Surrogate-model predictions (not simulated directly)

[ML-r2SCAN+rVV10] phosphorus trifluoride (space group Fd-3): ΔHf = -2.48 eV atom⁻¹